| Crystal | Symmetry | Case | Method | Remark | Result |
|---|---|---|---|---|---|
| RuGe | Pm-3m | (110) surface | an ML model of the study of adsorption in HSE06 (starting from r2SCAN's structures) | - | DFT-HSE06 adsorption energy of atomic fluorine 0.03 eV |
| V2Ni2As2S5O5 | Fdd2 | - | ML-r2SCAN+rVV10 | - | ΔHf -1.20 eV/atom |
| Rh₃Ag/a-HfO₂ gate stack | - | - | ML-r2SCAN meta-GGA | a learned potential made the glass | rigid work of separation 1.16 J/m^2 |
| Al-terminated V₂AlC(0001)/In(101) interface | - | - | ML-r2SCAN+rVV10 | this method failed a lab check | ideal work of separation (W_sep) 1.59 J/m^2 |
| tetragonal H₂Si₂O₃ (hydridosilsesquioxane) | P4₃22, No. 95 | - | ML-r2SCAN meta-GGA | - | ΔHf -1.98 eV/atom |
| LiCl(001)/TiN(001) interface | - | - | ML-r2SCAN+rVV10 with HSE06 band edges | - | φBn 2.56 eV |
| CsAgSrCl4 | P21/m | - | ML-r2SCAN+U+rVV10 | - | effective mass (holes) 2.29 m0 |
| CdZnTe₂(001) with a Ru₂B₃ overlayer | - | - | ML-r2SCAN meta-GGA | - | interfacial energy σ 1.32 J/m^2 |
| Ca6In13Ni3Pd12 | F-43m | - | ML-PBEsol + SOC | - | electrical resistivity at 300 K 31.5 μΩ-cm |
| MgSrS2 | P-4m2 | - | ML-r2SCAN meta-GGA | - | clamped-ion dielectric permittivity ε(∞) 4.03 |
| single-layer MoTe₂ contacted by IrTe₂ | - | - | ML-r2SCAN+rVV10 with HSE06 band edges | this method failed a lab check | φBn 0.87 eV |
| AlGaAs₂(110) with a MgPd overlayer | - | - | ML-r2SCAN meta-GGA | - | interfacial energy σ 0.67 J/m^2 |
| rhombohedral NaNpS₂ | R3̄m, No. 166 | (101̄1) face | ML-r2SCAN+rVV10 | - | surface formation energy 0.87 J/m^2 |
| hexagonal Sc₅O₂N₃ | P6₃/mmc, No. 194 | (112̄0) face | ML-r2SCAN meta-GGA | - | surface formation energy 1.78 J/m^2 |
| Cd2TeS | P-4m2 | - | ML-HSEsol | - | estimated band gap 1.35 eV |
| orthorhombic BeZnP₄ | P2₁2₁2₁, No. 19 | - | ML-r2SCAN+rVV10 | - | effective mass (holes) 0.56 m0 |